1. monoclinic TaSbO₅ [No. 11]: ML-r²SCAN estimated smallest direct gap including spin–orbit coupling (SOC) 3.3 eV